Approximate values from a learned model for real and hypothetical materials (not simulated directly).

With ML-r2SCAN, we obtain for La2Cu8Sb in Amm2 an incompressibility of 95 GPa.
With ML-r2SCAN+rVV10 with HSE06 band edges, we obtain for Mg2PN3 (100) (Cmc21) on a Na3As (0001) (P63/mmc) substrate a valence band offset Ev(film) − Ev(substrate) of -0.9 eV.
Calculations on a SnMn3Sb(110) slab in C2/m with ML-r2SCAN yield a γ_surf of 0.7 J/m2.
With ML-r2SCAN, we obtain for ZrBa4P8 in Fm-3m an orientation-averaged linear expansion coefficient α(300 K) of 12 ppm/°C.